Source of all values: a machine-learned model estimating the named method's output, not calculations or measurements. Some random noise has been added.

Turning to the complex formed by interstitial Zr and O-site As (Zr$_{i}$–As$_{O}$) in indium gallium zinc oxide (InGaZnO$_{4}$) (P2/m, chemically ordered alloy), the ML-predicted HSE binding energy for neutral pair from neutral constituents (positive if bound) amounts to 2.2 eV.
The binding energy (positive if they attract) (between neutral defects) that ML-predicted HSE assigns to a pair made of interstitial Pt and O-site N (Pt_i–N_O) in corundum (Al2O3) is 6.03 eV.
Question: For the P_O–Znᵢ center in hexagonal lanthanum oxide, what is the complex binding energy for neutral pair from neutral constituents (energy released on pairing) in ML-predicted HSE? Answer: 3.46 eV.
Checked the ML-predicted HSE binding energy (positive if they attract) (between neutral defects) for a defect pair of an interstitial Mn atom and an interstitial Zr atom in α-quartz GeO₂ (P3₁21) and got 0.27 eV.
The ML-predicted HSE functional places the binding energy (positive if they attract) (between neutral defects) for a defect pair of P incorporated on the O sublattice and vanadium incorporated on the Sn sublattice in α-tin(II) oxide at 1.2 eV.
For a vacancy of O next to In on N's site in Si2N2O (Cmc21), the E_b (positive = bound) for neutral defects at the ML-predicted HSE level of theory is 2.65 eV.
This section concerns a defect pair of a Mn-for-Ce substitution and a Se-for-O substitution in ceria (CeO2) (Fm-3m), whose pair binding energy (neutral defects, energy cost of separating the pair) in ML-predicted HSE is 2.69 eV.
In ML-predicted HSE, the binding energy of the complex for neutral defects (positive if bound) associated with the tungsten–oxygen complex (W_i–O_i) in zinc-blende GaSb (F-43m, cubic) is 1.76 eV.
Within the ML-predicted HSE approximation, the binding energy (positive if they attract) (between neutral defects) for Br on O's site next to P on Hf's site in monoclinic HfO2 (P21/c) takes the value about 1.74 eV.
The ML-predicted HSE functional places the binding energy (positive if they attract) (between neutral defects) for a vacancy–Te defect pair (V_O–Te_O) in hexagonal lanthanum(III) oxide (P-3m1) at about 0.26 eV.
The entry for the Cu-Pt pair (Cuᵢ–Ptᵢ) in rhombohedral AlLaO₃ (R3̄c, No. 167) records the ML-predicted HSE complex binding energy for neutral defects (energy released on pairing) as about 0.9 eV.
We consider the complex formed by the Co interstitial and P substituting for Hf (Co_i–P_Hf) in ferroelectric orthorhombic hafnium dioxide, for which the ML-predicted HSE pairing energy (neutral pair from neutral constituents, energy cost of separating the pair) is about 3.69 eV.
Note that the ML-predicted HSE binding energy of the complex for neutral pair from neutral constituents (positive if bound) for substitutional As on the Zn site next to substitutional Ge on the Zn site (AsZn–GeZn) in zincblende zinc telluride is 0.78 eV.
We report the ML-predicted HSE binding energy (positive if they attract) (between neutral defects) for a nearest-neighbor Bi_In–H_O pair in indium gallium zinc oxide (InGaZnO₄) (P2/m, chemically ordered alloy) as about 1.8 eV.
The pair binding energy (isolated defects minus complex) for neutral defects for N substituting for O complexed with Bi substituting for Ti in anatase TiO2 (I4_1/amd), according to ML-predicted HSE, is 2.6 eV.
